Calculated results with some random noise added

With approximate r2SCAN, we obtain for B_Ga–V_Ga pair, q = -3 in GaSb (zinc-blende) an energy barrier for diffusion (excluding formation) (in all three dimensions) of 2.44 eV.
With approximate r2SCAN, we obtain for Li migration by the interstitial mechanism in Cu2O [Pn-3m] (cuprite, charge +1) a migration energy (in all three dimensions) of 0.46 eV.
With approximate HSE06, we obtain for diffusing Ag interstitials in the +1 charge state in quartz-type GeO2 an energy barrier for diffusion (excluding formation) (along [0 0 1]) of 0.56 eV.
Calculations on the Co interstitial, q = +3 in TiO2 (rutile) with approximate r2SCAN (remark: 1 of the search's elastic bands or relaxations gave no result, which could hide a lower path; The test that the top is a first-order saddle didn't settle; At the highest saddle the closed shell isn't the lowest electronic state; If the spin changes on the way, to 2 unpaired electrons, the barrier in r2SCAN could be as low as 1.09 eV; If the spin changes on the way, to 2 unpaired electrons, the barrier in HSE06 could be as low as 0.88 eV; If the spin changes on the way, to 4 unpaired electrons, the barrier in r2SCAN in the smaller cell could be as low as 1.37 eV) yield a long-range migration barrier (along [0 0 1]) of 2.57 eV.
Calculations on Pd_i carrying total charge +2 in rock-salt MgO with approximate r2SCAN yield a migration barrier (in all three dimensions) of 0.67 eV.
Calculations on In_La–V_La pair in the -3 charge state in La2O3 [P-3m1] (hexagonal) with approximate HSE06 yield a diffusion barrier (within the (0 0 1) plane) of 1.3 eV.
Calculations on H_int^+1 in α-quartz SiO2 with approximate r2SCAN yield a hopping barrier for long-range diffusion (along [0 0 1]) of 0.36 eV.
Calculations on C_O with a neighbouring V_O with charge -2 in bixbyite Y2O3 with approximate HSE06 (remark: At the highest saddle the closed shell isn't the lowest electronic state) yield a rate-limiting migration barrier (in all three dimensions) of 2.41 eV.
Calculations on mobile interstitial B with charge +3 in GaN [P63mc] (wurtzite) with approximate r2SCAN yield a hopping barrier for long-range diffusion (within the (0 0 1) plane) of 1.22 eV.
Calculations on vacancy-mediated Sn_Al (V_Al partner) with charge -2 in θ-Al2O3 with approximate r2SCAN (remark: The r2SCAN search in the smaller supercell gave a path whose top lies 0.3 eV above this path's highest saddle in that same cell) yield a diffusion barrier (along [0 1 0]) of 2.37 eV.
With approximate HSE06, we obtain for interstitial Ag diffusion in Y3Al5O12 [Ia-3d] (garnet, charge +1) a hopping barrier for long-range diffusion (in all three dimensions) of 0.43 eV.
With approximate HSE06, we obtain for In migration by the interstitial mechanism in HfO2 [P21/c] (monoclinic, charge +1) an activation energy for migration (within the (1 0 0) plane) of 2.32 eV.
Calculations on Co in interstitial configuration with charge +3 in ZrO2 (monoclinic, unpaired electrons: 2) with approximate HSE06 (remark: If the spin changes on the way, to 4 unpaired electrons, the barrier in r2SCAN could be as low as 2.93 eV) yield an energy barrier for diffusion (excluding formation) (within the (1 0 0) plane) of 2.77 eV.
Calculations on Mn(i) in the +2 charge state in CdTe [F-43m] (zinc-blende, unpaired electrons: 5) with approximate r2SCAN (remark: The lowest form's or the saddle's largest moves, in the smaller cell and then in HSE06, add up to over 0.8 Å, so HSE06's value is less sure) yield an activation energy for migration (in all three dimensions) of 0.89 eV.
With approximate r2SCAN, we obtain for Ge(i) with charge 0 in 4H-SiC a long-range migration barrier (within the (0 0 1) plane) of 1.17 eV.
Calculations on the -2 state of Hf on the Ga site paired with a Ga vacancy in GaAs [F-43m] (zinc-blende) with approximate r2SCAN yield an activation energy for migration (in all three dimensions) of 1.86 eV.